Surrogate-model predictions

formula; method; remark; work of separation [J/m²]
film of cubic lanthanum(100) on orthorhombic YGe₃(010); estimated r2SCAN+rVV10; -; 2.9
film of NiAs-type rhodium monotelluride (10-10) on tetragonal copper gallium diselenide (101); estimated r2SCAN+rVV10; this method failed a lab check: work of separation; 0.4
film of cubic iron(110) on cubic lanthanum monoselenide (100); estimated r2SCAN+rVV10; -; 1.7
C2/m CuAl(10-1) on I4/m Ti4O5(100); estimated r2SCAN+rVV10; -; 2.1